A fitted model's guesses for materials that may not exist (not first-principles results):

With ML-r2SCAN+rVV10, we obtain for Ag₈Sb₈Te₈SeS₇ (Pmc2₁) a formation energy of -0.14 eV atom⁻¹.
With ML-DFT (r2SCAN), we obtain for Sn₂Ca₆PF (P2₁/c) (at 300 K) an isotopically pure κ_ph of 1.22 W/m-K.
Calculations on BaP₃NO₁₁ (P2₁/c) with ML-hybrid DFT (HSE06) yield an estimated energy gap of 4.67 eV.
Calculations on Mo migration by the interstitial mechanism in Mo3Y (Pm-3n) (path: the easiest) with ML-r2SCAN on a learned potential's paths yield a diffusion barrier of 0.31 eV.
Calculations on K2BaSrSb2 (Pmc21) with ML-hybrid DFT (HSE06) yield an estimated energy gap of 1.48 eV.
With ML-DFT (r2SCAN), we obtain for HfB2 on H-terminated diamond(111) an interfacial energy γ of 2.05 J/m².
Calculations on Ge and Si on each other's sites in Ti2GeSi3 (Pmmn) (charge: 0) with ML-DFT (r2SCAN) yield an energy required to interchange two atoms on nearby lattice sites of -0.08 eV.
Calculations on glassy Se₀.₄₁Sb₀.₃₆Ge₀.₂₃ with ML-r2SCAN+rVV10 (remark: a learned potential made the glass) yield a gravimetric density of 5.26 g/cm^3.
Calculations on double-layer OsOBr₂ with ML-r2SCAN+rVV10 (remark: this method failed a lab check) yield a work of separation of 0.284 J/m².
Calculations on a crystalline Mn₃Al gate on amorphous HfO₂ with ML-DFT (r2SCAN) (remark: a learned potential made the glass) yield an ideal work of separation with unrelaxed surfaces of 2.40 J/m².
Calculations on Be₃Rb₂K₂S₅ (C2) (at 300 K) with ML-DFT (r2SCAN) yield an isotopically pure κ_ph of 0.84 W/m-K.
With ML-RPBE, we obtain for the (102) CuFe₃ surface (P4/mmm) a RPBE E_ad(HCOO) of -1.50 eV.
Calculations on La3Ir2Sb3 (I4/mcm) with ML-DFT (r2SCAN) yield an estimated energy gap of 0.00 eV.
With ML-DFT (r2SCAN), we obtain for the (100) surface of BaAuSi3 (I4mm) a work function φ of 3.48 eV.
With ML-BEEF-vdW, on RPBE's structures, we obtain for the (100) V₃Hf₂Ge₄ surface (P2₁/c) a H adsorption energy (BEEF-vdW) of -0.59 eV.
With ML-r2SCAN+rVV10 with HSE06 band edges, we obtain for MgAu (110)/Rb₂S₃ (110) (remark: this method failed a lab check) an electron Schottky barrier of 1.07 eV.
With ML-DFT (r2SCAN), we obtain for Zr₅Pb₃ on top of ZnTe (110) an interfacial energy γ of 0.11 J/m².
Calculations on sodium on the calcium site (NaCa) in CuCaSF (P4/nmm) with ML-DD-RSH-CAM (remark: further charges may be stable) yield a (−1/0) defect level above the top of the valence band of 0.25 eV.
With ML-DFT (r2SCAN), we obtain for the (3-1-21) AgLi₃F₆ surface (R3) (from the bulk band edges) an ionization energy of 8.73 eV.
With ML-DFT (r2SCAN), we obtain for a neutral Gd vacancy in GdNi7GeB3As (Pm) (Gd-rich) an E_f of 3.38 eV.
Calculations on the junction between Al₀.₅Ga₀.₅As₀.₉₃₇₅P₀.₀₆₂₅ and Al₀.₅₆₂₅Ga₀.₄₃₇₅As₀.₉₃₇₅P₀.₀₆₂₅ on a (110) GaAs substrate with ML-HSE06 + SOC (remark: this method failed a lab check) yield a valence-band edge of Al₀.₅Ga₀.₅As₀.₉₃₇₅P₀.₀₆₂₅ above that of Al₀.₅₆₂₅Ga₀.₄₃₇₅As₀.₉₃₇₅P₀.₀₆₂₅ of 0.04 eV.
Calculations on the (112) surface of NbMoNi6 (Pmm2) with ML-DFT (r2SCAN) yield a γ_surf of 2.49 J/m².
With ML-DFT (r2SCAN), we obtain for the (100) GaNiZr₆N₂ surface (Fm-3m) a H adsorption energy (r2SCAN) of -1.08 eV.
With ML-r2SCAN+rVV10, we obtain for the (201) surface of Sc3PdSi3 (Pnma) a work function φ of 3.88 eV.
Calculations on P-62m Yb3Si5(10-10) on P21/m HfSe3(001) with ML-r2SCAN+rVV10 with HSE06 band edges (remark: this method failed a lab check) yield an electron Schottky barrier of 0.20 eV.
Calculations on PtBi₂ on top of AlN (000-1) with ML-r2SCAN with HSE06 band edges (remark: this method failed a lab check) yield an electron Schottky barrier of 3.42 eV.
With ML-r2SCAN+rVV10, we obtain for CrTl₁₀TeI₆Br₅ (C2/m) a hole effective mass of 0.64 m0.
Calculations on P63/mmc MoTe2(0001) on Ia-3 Gd2O3(110) with ML-r2SCAN+rVV10 with HSE06 band edges (remark: 4f levels left out) yield a valence-band edge of MoTe₂ above that of Gd₂O₃ of 0.97 eV.
With ML-r2SCAN+rVV10, we obtain for glassy carbon-hydrogen (56 at.% C and 44 at.% H, 1.783 g/cm3) (remark: a learned potential made the glass) a per-atom formation energy of 0.13 eV atom⁻¹.
With ML-DFT (PBEsol), we obtain for the (111) SnZnSb₂ surface (I-42d) a γ_surf of 0.60 J/m².
Calculations on the junction between AlAs₁₋ₓPₓ (x = 0.0625) and In₀.₅₆₂₅Al₀.₄₃₇₅As₀.₃₁₂₅P₀.₆₈₇₅ on a (001) GaP₀.₅Sb₀.₅ substrate with ML-HSE06 + SOC (remark: this method failed a lab check) yield a valence-band edge of AlAs₀.₉₃₇₅P₀.₀₆₂₅ above that of In₀.₅₆₂₅Al₀.₄₃₇₅As₀.₃₁₂₅P₀.₆₈₇₅ of 0.02 eV.
Calculations on Tl₃CsBr₈ (P-3m1) with ML-r2SCAN+rVV10 yield an electron band mass of 0.70 m0.